ScSn (No. 62), (103) facet
functional: ML-r²SCAN
workfunction: 4.1 eV